1. C17H18Cl2B2O [C2/c]: ML-r²SCAN+rVV10 hole eff. mass 8.8 m0
2. HgAl2GeAs4 [Pmn21]: ML-r²SCAN+rVV10 hole eff. mass 0.42 m0
3. RaCa2GdScO6 [P-3m1]: ML-DFT-r2SCAN hole eff. mass 2.13 m0
4. As4Ba3F27K [P-1]: ML-DFT-r2SCAN hole eff. mass 27.3 m0
5. RaSe7Tl4 [Pmn21]: ML-r²SCAN+rVV10 hole eff. mass 1.16 m0
6. Ca3Te2S [P-3m1]: ML-r²SCAN+rVV10 hole eff. mass 0.62 m0
7. CaCdMnF6 [P42nm]: ML-r²SCAN+U hole eff. mass 8.6 m0
8. ZrTeSe4 [C2/m]: ML-r²SCAN+rVV10 hole eff. mass 0.276 m0
9. AgBiS3SeZr [Imma]: ML-r²SCAN+rVV10 hole eff. mass 0.56 m0
10. GaAsO4·H2O [P-1]: ML-DFT-r2SCAN hole eff. mass 4.3 m0
11. B2InLi3O6 [P21/c]: ML-DFT-r2SCAN hole eff. mass 4.8 m0
12. AgCaO6SrTa [P2/m]: ML-DFT-r2SCAN hole eff. mass 2.38 m0
13. AuCdO4V [Cmcm]: ML-DFT-r2SCAN hole eff. mass 1.31 m0
14. Li2S4ScY [P2/m]: ML-DFT-r2SCAN hole eff. mass 0.87 m0
15. K3ZnMn2Br9 [P-3m1]: ML-r²SCAN+U hole eff. mass 1.66 m0
16. GeS6W2 [C2]: ML-r²SCAN+rVV10 hole eff. mass 0.94 m0
17. Ge2OSe [P21/m]: ML-r²SCAN+D4, without spin-orbit coupling, averaged at 300 K, over all directions avg. mh* 0.66 m0
18. AgNb3O12Th2 [C2/c]: ML-DFT-r2SCAN hole eff. mass 6.4 m0
19. Ag2GeO2Se2Sr [P-42m]: ML-r²SCAN+rVV10 hole eff. mass 0.69 m0
20. HfO6SnSr2 [P21/c]: ML-DFT-r2SCAN hole eff. mass 3.5 m0
21. La2Li2O2STe [F-43m]: ML-DFT-r2SCAN hole eff. mass 0.87 m0
22. CdH12C10S5N10 [C2/c]: ML-r²SCAN+rVV10 hole eff. mass 9.4 m0
23. Bi3CaMoO13Te2 [C2/c]: ML-DFT-r2SCAN hole eff. mass 7.7 m0
24. Ag3Cl2F6P [C2/m]: ML-DFT-r2SCAN hole eff. mass 1.59 m0